# Approximate values from a learned model for materials that may not exist

We ran ML-r2SCAN on cubic Cs4Rb2Li3Ru2SF13 (Fm-3m) and found that its hole mass is 21.7 m_e.

When monoclinic MgCoSbO5 (C2/c) is calculated with ML-r²SCAN+U (remark: without LO-TO splitting), the highest zone-center phonon is 805 cm-1.

When orthorhombic MnCu2Ag3Pd2F16 (Cmmm) is calculated with ML-r²SCAN+U, the plasma frequency is 0.91 eV.

When hexagonal SrGdAsO (P6_3mc) is calculated with ML-r2SCAN (remark: without LO-TO splitting), the highest zone-center phonon is 451 cm-1.

We ran ML-HSE06 on Ni5Sn4Ge6O25 (P21) and found that its predicted band gap is 3.27 eV.

When vacancy-mediated F self-diffusion in trigonal InAl2F9 (P-3c1) (ion charge: -1, path: the easiest) is calculated with ML-r²SCAN on a learned potential's paths, the migration barrier is 0.68 eV.

When the orthorhombic Sr2Zn3Ge(010) surface (Fmmm) is calculated with ML-r2SCAN, the surface energy is 0.87 J/m2.

We ran ML-r2SCAN on NdCo2Cu (P4/mmm) and found that its plasma frequency is 3.70 eV.

When the (101) surface of K5Na2Al3IrO10 (Pnma) is calculated with ML-r2SCAN, the surface energy is 0.74 J/m2.

When orthorhombic SrSi6ON8 (Imm2) is calculated with ML-r2SCAN, the formation energy is -1.56 eV/atom.

When hexagonal Zr3MnAl3Cr2Ge10 (P-62m) is calculated with ML-r2SCAN, the plasma frequency is 2.36 eV.

We ran ML-r²SCAN+rVV10 on orthorhombic Pd2SiSb (Pmn2_1) and found that its predicted band gap is 0.00 eV.

When Y2Hf2Ni3O11 (C2/c) is calculated with ML-r²SCAN+U and HSE06, the electronic permittivity is 5.32.

We ran ML-r²SCAN+rVV10 on the monoclinic RbSc3O5(100) surface (C2/m) and found that its ionization potential is 4.70 eV.

When monoclinic La4Ga2Te8Pt3Au2 (P2/m) is calculated with ML-r2SCAN, the bulk modulus is 65 GPa.

When an In0.8125Al0.1875Sb/MgS0.9375Te0.0625 heterostructure, coherently strained to (001)-oriented In0.0625Al0.9375Sb is calculated with ML-HSE06+SOC (remark: this method failed a lab check), the hole barrier from the first layer into the second is 2.10 eV.

We ran ML-r2SCAN on W in dilute solid solution in bcc calcium and found that its heat of solution from its element is 2.30 eV.

We ran ML-r2SCAN on hexagonal ZrMo3Ru6 (P6_3/mcm) and found that its bulk modulus is 277 GPa.

When the tetragonal Rh3VZn(001) surface (P4/mbm) is calculated with an ML model of the study of adsorption in HSE06 (starting from r²SCAN's structures), the adsorption energy of H2O by HSE06 is -0.34 eV.

When orthorhombic Mn5Si (Cmmm) is calculated with ML-r2SCAN, the shear modulus is 66 GPa.

When As in dilute solid solution in hexagonal Rh (metallic rhodium) (P6_3/mmc) is calculated with ML-r2SCAN, the heat of solution from its element is -0.31 eV.

We ran ML-r2SCAN on a crystalline SiSc/a-ZrO2 stack (remark: a learned potential made the glass) and found that its unrelaxed work of separation is 3.47 J/m².

We ran ML-r²SCAN+rVV10 on Cmcm Zr3AlN(001) on Pmc21 AlGaN2(100) [wurtzite (11-20)] (remark: this method failed a lab check) and found that its work of separation is 2.58 J/m².

We ran ML-r2SCAN on tetragonal Lu2Mg2Si3Pd (P4/nmm) and found that its plasma frequency is 3.02 eV.